# Values estimated by a neural network for possibly hypothetical materials (not first-principles results)

* La24Sc7AlO48 in Cm, #8: ML-r2SCANh E_f -3.8 eV atom⁻¹
* Ba3Rh2Ag3 in Cmcm, #63: ML-r2SCAN E_f -0.2 eV atom⁻¹
* YZrSc5Si2Bi2 in P3m1, #156: ML-r2SCAN E_f -0.7 eV atom⁻¹
* Dy2PdZn16 in R3m, #160: ML-r2SCAN E_f -0.3 eV atom⁻¹
* Mg4GaSbTe4 in Cm, #8: ML-HSE06 E_f -0.8 eV atom⁻¹
* SrScCrF8 in C2/m: ML-r2SCAN E_f -3.8 eV atom⁻¹
* K3Ba2Na3B10O20 in P-1: ML-r2SCAN E_f -2.6 eV atom⁻¹
* AgSbP2Te6 in R-3: ML-r2SCAN+rVV10 E_f 0.0 eV atom⁻¹